Estimates, from a fitted model

# ML-estimated temperature of fusion [K]; ML-estimated Debye temperature Θ_D [kelvin]; ML-estimated thermal conductivity [W/(m K)]; ML-estimated volume per atom [Å³]; ML-estimated highest optical phonon frequency [cm⁻¹]
ruthenium tungsten oxide Ru2WO8 | 1330 421 5.9 12.0 870
intermetallic FeIrPt2 | 1867 296 37.7 14.2 200
intermetallic LuCo10W2 | 1648 407 11.9 12.4 310
holmium iron silicide HoFe4Si8 | 1616 616 7.7 13.3 480
cesium lithium iodide Cs2LiI3 | 776 126 0.55 43 160
intermetallic NbBe3 | 2086 737 51 10.5 690
lithium antimonide LiSb2 | 754 216 6.5 25 260
BiI0.2Br0.8 (C2/m, #12) | 627 108 0.65 35 150
CsBaBr3 | 1038 142 0.61 40 130
Sm4HgGe2O11 | 1782 347 1.68 14.1 800
Ni2Mg(BO3)2 | 1714 680 6.8 9.0 1300
Re2Si2O11 | 1014 378 6.6 13.1 1100
ruthenium carbide RuC | 2108 587 73 9.8 580
HReO4 | 507 215 2.61 13.4 1900
K2GeO3 | 1267 333 2.52 17.2 790
Ir4Pb5 | 1216 168 8.8 21 170
Rb11La3I2Br18 | 933 128 0.52 41 160
gadolinium lanthanum oxide GdLaO3 | 2516 384 2.12 15.5 580
europium nickel hydride EuNiH4 | 942 357 5.1 9.9 1500
europium rhodium chloride EuRhCl6 | 735 178 1.24 24 350
neodymium phosphide NdP5 | 1292 331 3.65 21 490
intermetallic YbCo | 1186 200 16.1 18.9 190
intermetallic Mo0.99Al0.01 | 2816 457 138 15.5 270
Ni2PdO4 | 1582 462 8.0 10.3 630
iridium arsenide IrAs | 1616 290 11.2 15.7 270
FBr | 250 144 1.32 22 490
Zn3Cu4As4SO20 | 1256 380 2.76 12.4 1100
rubidium mercury iodide RbHgI3 | 571 100 0.305 43 170
Ag11S3 | 1049 177 2.73 18.1 240
niobium rhodium selenide Nb2Rh3Se2 | 1549 271 3.39 16.3 290
CdSb2Cl8 | 484 165 0.51 28 310
manganese boride Mn5B | 1453 510 5.7 10.7 600